ML estimates for real and hypothetical materials (not first-principles results)

Within ML-r2SCAN+rVV10, the (0001) MgIn$_2$Se$_4$ surface (R$\bar{3}$m, #166) is found to have an ionization energy of 5.40 eV. Within ML-r2SCAN+rVV10 with HSE06 band edges, Er(10$\bar{1}$0)/AlSb(110) (remark: this method failed a lab check; 4f levels left out) is found to have an electron barrier of 0.81 eV. Zr-Ge amorphous alloy (39 at.% Ge, balance Zr) was studied in ML-r2SCAN+rVV10 (remark: a learned potential made the glass), where its density equals 6.51 g/cm³. Within an ML model of a dielectric-dependent hybrid+SOC, the β-(Al$_x$Ga$_{1-x}$)$_2$O$_3$ (x = 0.25)/β-AlIn$_x$Ga$_{1-x}$O$_3$ (x = 0.5) interface (substrate: β-Al$_{0.75}$Ga$_{1.25}$O$_3$(010)) (remark: this method failed a lab check) is found to have a hole barrier from the first layer into the second of 0.06 eV. Within ML-r2SCAN+rVV10 with HSE06 band edges, XeF$_3$(010) on a Zr$_3$GeO$_8$(101) substrate is found to have a valence offset (film less substrate) of -0.76 eV. RbAs(PO4)2 (C2/m) was studied in ML-DFT (r2SCAN), where its estimated band gap equals 3.80 eV. Within ML-DD-r2SCANH with spin-orbit coupling, Pb2InPaS6 (P21/c) is found to have an estimated band gap of 2.13 eV. Within ML-DFT (r2SCAN), Na7O2BrCl2 (I4/mmm) is found to have a shear modulus of 20.9 GPa. Within ML-DFT (r2SCAN), Fr3CsBrN3O8 (P4/mmm) is found to have an estimated band gap of 2.65 eV. HfAuIn (Cmmm) was studied in ML-DFT (r2SCAN), where its estimated band gap equals 0.00 eV. Within ML-HSE06+SOC, the GaAs$_{1-x}$Sb$_x$ (x = 0.9375)/In$_{0.1875}$Al$_{0.125}$Ga$_{0.6875}$As interface (substrate: GaAs(001)) (remark: this method failed a lab check) is found to have an electron barrier from the first layer into the second of -0.24 eV. Within ML-DD-RSH-CAM, B on S's site in RuPS (P21/c) (remark: further charges may be stable) is found to have a transition level above valence band (0/-1) of 0.26 eV.